Surrogate-model predictions

Sn on the Hf sublattice directly beside C at an interstitial site in monoclinic HfO2 was studied in ML-predicted HSE06 (remark: shallow levels aren't counted), where its thermodynamic charge transition level (-2/-4) from the valence band equals 4.9 eV. I(i), q = +3 in α-Al2O3 was studied in ML-HSE06, where its energy barrier for diffusion (excluding formation) equals 2.89 eV. Within ML-estimated HSE06, a nickel interstitial beside aluminum substituting for silicon in 4H-SiC (remark: shallow levels aren't counted) is found to have a CBM-referenced depth of ε(0/-1) of 1.44 eV. Migration of interstitial Co in AlN [P63mc] (wurtzite, charge +2) was studied in surrogate r2SCAN, where its activation energy for migration equals 1.63 eV.